Estimated by a model fitted to DFT

Calculations on Na(110) on W5Si3(101) (W5Si3 structure) with estimated r2SCAN+rVV10 (remark: this method has passed no lab check, and failed one on pairs that react) yield a work of separation W_sep of 1.5 J/m^2. Calculations on Er2O2Se(0001) with a TiSb2(110) overlayer with estimated r2SCAN+rVV10 (remark: this method failed a lab check: work of separation) yield a work of separation W_sep of 0.96 J/m^2. Calculations on Fm-3m ErSb(100) on Fd-3m LaRu2(100) with estimated r2SCAN+rVV10 yield a work of separation W_sep of 2.13 J/m^2. With estimated r2SCAN+rVV10, we obtain for the C-terminated Ti3AlC(001)–Ca(111) interface (remark: this method has passed no lab check, and failed one on pairs that react) a work of separation W_sep of 1.63 J/m^2. Calculations on ZnSb2O6(100) with a HfRu(110) overlayer with estimated r2SCAN+rVV10 (remark: this method failed a lab check: work of separation) yield a work of separation W_sep of 4.65 J/m^2. With estimated r2SCAN+rVV10, we obtain for TaRuSb(110) with a VIr3(110) overlayer (remark: this method failed a lab check: work of separation) a work of separation W_sep of 4.22 J/m^2. With estimated r2SCAN+rVV10, we obtain for ScPd3(110) with a TmAu(110) overlayer a work of separation W_sep of 3.36 J/m^2. Calculations on Pna21 ZnCl2(010) on Imma Zn2SnO4(001) [spinel (100)] with estimated r2SCAN+rVV10 yield a work of separation W_sep of 1.16 J/m^2. Calculations on Pna21 CdP2(100) on Cmcm Ta3N5(110) with estimated r2SCAN+rVV10 yield a work of separation W_sep of 1.01 J/m^2. Calculations on CaPtF6(11-20) with a Ni2Si(001) overlayer with estimated r2SCAN+rVV10 (remark: this method failed a lab check: work of separation) yield a work of separation W_sep of 1.57 J/m^2. With estimated r2SCAN+rVV10, we obtain for Imma BaPbO3(001) on R-3 Ba2BiSbO6(11-20) a work of separation W_sep of 1.66 J/m^2. Calculations on R-3m PtCoO2(11-20) on I-42d CuBS2(103) with estimated r2SCAN+rVV10 (remark: this method failed a lab check: work of separation) yield a work of separation W_sep of 1.35 J/m^2.